# Properties predicted by machine learning

With ML-r2SCAN on a learned potential's paths, we obtain for vacancy-mediated O self-diffusion in rhombohedral BiLaO$_{3}$ in R$\bar{3}$, rhombohedral (ion charge: -2, path: the easiest) a migration barrier of 0.5 eV.

With ML-r2SCAN on a learned potential's paths, we obtain for migration of the Mg interstitial in monoclinic NbMg$_{2}$Na$_{3}$O$_{6}$ in C2/m, monoclinic (ion charge: 2, path: the easiest) a migration barrier of 1.2 eV.

With ML-r2SCAN on a learned potential's paths, we obtain for vacancy-mediated La self-diffusion in orthorhombic ScLaO$_{3}$ in Pnma, orthorhombic (ion charge: 3, path: the easiest) a migration barrier of 3.5 eV.

Calculations on Cd migration by the vacancy mechanism in MgCd3S4 in P-43m (charge: 2, path: the easiest) with ML-HSE06 on a learned potential's paths yield a migration barrier of 0.9 eV.

With ML-r2SCAN on a learned potential's paths, we obtain for vacancy-mediated Au self-diffusion in rhombohedral ZnAuPt$_{2}$ in R$\bar{3}$m, rhombohedral (path: the easiest) a migration barrier of 0.9 eV.

Calculations on migration of the Co interstitial in cubic Co in Fm$\bar{3}$m, cubic (path: the easiest) with ML-r2SCAN on a learned potential's paths yield a migration barrier of 0.3 eV.

With ML-r2SCAN on a learned potential's paths, we obtain for migration of the Tl interstitial in monoclinic TlCs$_{3}$Se$_{2}$O$_{8}$ in Pm, monoclinic (ion charge: 2, path: the easiest) a migration barrier of 0.2 eV.

With ML-r2SCAN on a learned potential's paths, we obtain for vacancy-mediated Nb self-diffusion in A15 IrNb$_{3}$ (path: the easiest) a migration barrier of 0.8 eV.

With ML-HSE06 on a learned potential's paths, we obtain for vacancy-mediated Mg self-diffusion in cubic TiMg$_{6}$O$_{8}$ in Fm$\bar{3}$m, cubic (ion charge: 2, path: the easiest) a migration barrier of 0.8 eV.

With ML-r2SCAN on a learned potential's paths, we obtain for vacancy-mediated Pt self-diffusion in orthorhombic Sn$_{3}$PtBa$_{2}$ in Pmm2, orthorhombic (path: the easiest) a migration barrier of 1.5 eV.

Calculations on vacancy-mediated O self-diffusion in orthorhombic ZrO$_{2}$ in Pbca, orthorhombic (ion charge: -2, path: the easiest) with ML-r2SCAN on a learned potential's paths yield a migration barrier of 0.7 eV.

Calculations on vacancy-mediated Te self-diffusion in monoclinic ZrTe$_{2}$O$_{8}$ in C2/c, monoclinic (ion charge: 3, path: the easiest) with ML-HSE06 on a learned potential's paths yield a migration barrier of 2.2 eV.

Calculations on vacancy-mediated Ca self-diffusion in monoclinic Ca$_{9}$Ba$_{3}$Te$_{8}$S$_{4}$ in Pm, monoclinic (ion charge: 2, path: the easiest) with ML-r2SCAN+rVV10 on a learned potential's paths yield a migration barrier of 1.2 eV.

Calculations on migration of the Si interstitial in cubic Si in Fd$\bar{3}$m, cubic (path: the easiest) with ML-r2SCAN on a learned potential's paths yield a migration barrier of 0.4 eV.

Calculations on migration of the B interstitial in hexagonal LuB$_{2}$ in P6/mmm, hexagonal (path: the easiest) with ML-r2SCAN on a learned potential's paths yield a migration barrier of 0.4 eV.

With ML-r2SCAN on a learned potential's paths, we obtain for O migration by the vacancy mechanism in CaSnO3 in Pm-3m (charge: -2, path: the easiest) a migration barrier of 0.5 eV.